Estimates, from a fitted model

Columns: ML-estimated band-gap energy [eV]; ML-estimated heat of formation [eV/atom]; ML-estimated bulk modulus [GPa]
CsK0.06Na1.94Sb: 0.80 -0.53 18
CuNbO2: 1.19 -1.9 150
CaGdBrO2: 5.40 -3.3 70
Ag6GeWS8: 1.74 -0.31 43
BaHI0.1Br0.9: 4.24 -1.7 29
Ga3Te1.1Se1.9: 1.78 -0.73 34
Rb2NaTm0.95In0.05Cl6: 6.53 -2.4 21
Tb1.9Yb0.1S3: 2.51 -2.3 90